* orthorhombic Pd3Sr2 (No. 71), (013)-oriented surface: ML-RPBE adsorption energy of H by RPBE -0.43 eV